To the reader: each result here is what a machine-learned model estimates the named functional would give, not a calculation or measurement. Some random noise has been added.

Here the interface segregation energy (referenced to the dopant inside the semiconductor, negative if the best interface site attracts it) for one Au atom in an interstitial position at the plane of contact between amorphous Y2O3 and Si(001) (remark: an idealized interface; a learned potential made the glass) is given by surrogate r2SCAN as -1.0 eV.
According to surrogate r2SCAN, the segregation energy per atom (most stable interface position minus a position inside the semiconductor) for a substitutional N atom at the boundary between Si(111) and a film of ScPt (remark: an idealized interface) equals -1.1 eV.
Method: surrogate r2SCAN; property: segregation energy (dopant energy at the best interface site minus that inside the semiconductor); structure: a single Fe interstitial at the interface that Ge(001) forms with Re (remark: an idealized interface); value: about -2.7 eV.
In the surrogate r2SCAN description of an interstitial O atom at an interface site in the PtGe/Si(111) stack (remark: an idealized interface), the interfacial segregation energy is -0.87 eV.
Note that the surrogate r2SCAN interfacial segregation energy for the Hf3Si2/Si(001) heterointerface hosting one O atom in an interstitial position (remark: an idealized interface) is about -2.24 eV.
In the surrogate r2SCAN description of an extra Li atom between lattice sites at the junction of ScRu and Ge(001) (remark: an idealized interface), the interfacial dopant segregation energy is -0.7 eV.
The surrogate r2SCAN result for the interfacial dopant segregation energy of interstitial Li at an interface site in the NiSi (MnP type)/SiGe(110) stack (remark: an idealized interface) is -0.5 eV.
Surrogate r2SCAN dopant segregation energy for Ti3Ir on Ge(111) with an extra Ni atom between lattice sites at the interface (remark: an idealized interface): -1.58 eV.
The surrogate r2SCAN prediction for the interface segregation energy (referenced to the dopant inside the semiconductor, negative if the best interface site attracts it) of one Co atom in an interstitial position located at the Si(111)/BaGe boundary (remark: an idealized interface) is -1.5 eV.
Entry for substitutional Ge on the Si site at the interface of YGa2 on Si(001) (remark: an idealized interface): surrogate r2SCAN interface segregation energy = about -0.5 eV.
Going by surrogate r2SCAN, the energy of segregation (dopant at the optimal interface site minus dopant in the semiconductor) for one Ga atom in place of a host Si atom sitting between the CaGe film and the Si(001) surface (remark: an idealized interface) should be about -0.5 eV.
For a system consisting of Pt at an interstitial site at the buried interface of Er5Si3-covered Ge(111) (remark: an idealized interface), the surrogate r2SCAN dopant segregation energy is -2.9 eV.
Our surrogate r2SCAN estimate of the interface segregation energy (referenced to the dopant inside the semiconductor, negative if the best interface site attracts it) for a single Cl interstitial at the plane of contact between Pt2Si (ThH2 type) and SiGe(001) (remark: an idealized interface) is about -3.03 eV.
